At the ML-r²SCAN+rVV10 level, melt-quenched amorphous 79.5TiO₂-17.5Ta₂O₅-3La₂O₃ (mol%) (remark: a learned potential made the glass) shows an energy of formation ΔE_f of -3.25 eV per atom. According to ML-r²SCAN+rVV10, I4/mmm Ba4Sb2O(001) on Imma Zn2SnO4(100) [spinel (110)] (remark: this method failed a lab check) has an ideal work of separation of 1.61 J/m^2. At the ML-r2SCAN meta-GGA level, the (110) surface of La3SiN3 [Cmcm] shows an electron work function of 2.17 eV. At the ML-r2SCAN meta-GGA level, CaCo₂Si₂O₇·H₂O [Aea2] (remark: without LO-TO splitting) shows a highest phonon wavenumber at q = 0 (without LO–TO splitting) of 3641 cm⁻¹.